Predictions of a model fitted to DFT for materials that may not exist

When In6 S9 Te1 Y1 in Pm-3m is calculated with ML-r2SCAN, the cohesive energy is 3.57 eV/atom.
We ran ML-r2SCAN+rVV10 on K2 Lu1 S4 Sc1 in P2/m and found that its cohesive energy is 5.01 eV/atom.
We ran ML-r2SCAN on C1 Ge1 Mo1 Ti1 in P-6m2 and found that its cohesive energy is 6.01 eV/atom.
We ran ML-r2SCAN on Ag2 Al1 Ba2 in Im-3m and found that its cohesive energy is 2.84 eV/atom.
When As3 Cr3 Rb2 in Amm2 is calculated with ML-r2SCAN, the cohesive energy is 3.01 eV/atom.
When In2 Pd1 Rh2 Zn3 in Pmma is calculated with ML-r2SCAN, the cohesive energy is 3.43 eV/atom.
When Sr2Mg3ZnCr4 in P-4m2 is calculated with ML-r2SCAN, the cohesive energy is 2.43 eV/atom.
We ran ML-r2SCAN+rVV10 on Ba2ZnN in Pnma and found that its cohesive energy is 3.21 eV/atom.